Machine-learning estimates, not calculations

With ML-estimated r2SCAN, we obtain for In_int carrying total charge +3 in 4H-SiC a rate-limiting migration barrier of 2.18 eV.
With estimated r2SCAN, we obtain for Ga(i) in the +1 charge state in ZrO2 (P42/nmc) (tetragonal) a kinetic barrier to long-range diffusion of 1.57 eV.